VRh3(100)/CuGaS2(110), fit 2
functional: ML-r2SCAN+rVV10
remark: this method failed a lab check
work of separation per unit area: 2.8 J m⁻²

Cu(100)/Fe(110)
functional: ML-r2SCAN+rVV10
remark: this method failed a lab check
work of separation per unit area: 4.0 J m⁻²

Ni3Si(100)/TaNi2(112)
functional: ML-r2SCAN+rVV10
remark: this method failed a lab check
work of separation per unit area: 5.3 J m⁻²

PdGe(011)/TaVO5(010)
functional: ML-r2SCAN+rVV10
remark: this method failed a lab check
work of separation per unit area: 0.7 J m⁻²

ZnSiAs2(110)/AlGaN2(010) [wurtzite (10-10)], fit 3
functional: ML-r2SCAN+rVV10
remark: this method failed a lab check
work of separation per unit area: 1.6 J m⁻²

Sm(0001)/CuCrO2(1-102)
functional: ML-r2SCAN+rVV10
remark: this method failed a lab check
work of separation per unit area: 2.6 J m⁻²

AuSn(10-11)/InVO4(112)
functional: ML-r2SCAN+rVV10
remark: this method failed a lab check
work of separation per unit area: 0.9 J m⁻²

Ni3Sn4(001)/Co2FeAl(100)
functional: ML-r2SCAN+rVV10
remark: this method failed a lab check
work of separation per unit area: 3.6 J m⁻²

P4/mmm TiAlN2(001) [rock salt (100)] on Fm-3m ScN(100)
functional: ML-r2SCAN+rVV10
remark: this method failed a lab check
work of separation per unit area: 1.9 J m⁻²

Pmmn Cu3Ge(001) on Pm-3m HoMg(100)
functional: ML-r2SCAN+rVV10
remark: this method failed a lab check
work of separation per unit area: 3.0 J m⁻²

Ag(111)/ZrMo2O8(20-1)
functional: ML-r2SCAN+rVV10
remark: this method failed a lab check
work of separation per unit area: 0.6 J m⁻²

Al(110)/HfS3(001)
functional: ML-r2SCAN+rVV10
remark: this method failed a lab check
work of separation per unit area: 0.8 J m⁻²